Calculated results with some random noise added

Q: What does approximate HSE06 give for the V_O defect in the first coordination shell of one Nb atom in place of a host Hf atom in monoclinic HfO2 in P21/c?
A: The binding energy (positive if they attract) (Nb_Hf(-1) + v_O(0) → Nb_Hf–v_O(-1)) is 0.4 eV.

Q: What does approximate HSE06 give for a complex of Be replacing a Ga atom and Ca substituting for Ga in β-Ga2O3?
A: The energy lowering upon pairing, Be_Ga(0) + Ca_Ga(-1) → Be_Ga–Ca_Ga(-1) is 0.59 eV.

Q: What does approximate HSE06 give for a complex of Si in place of one C atom and a N_i interstitial in 4H-SiC (remark: Si_C–N_i can rearrange into a lower defect)?
A: The (+1/-1) level measured from the valence band maximum is 2.11 eV.

Q: What does approximate HSE06 give for the nearest-neighbour pair of Si at a site normally held by Ga and one S atom in place of a host N atom in wurtzite GaN in P63mc?
A: The reaction energy gain for S_N(+1) + Si_Ga(+1) → S_N–Si_Ga(+2) is -0.8 eV.

Q: What does approximate HSE06 give for a complex of substitutional germanium on the silicon sublattice and interstitial copper in silicon?
A: The binding energy with the Fermi level at the valence band's top is -0.37 eV.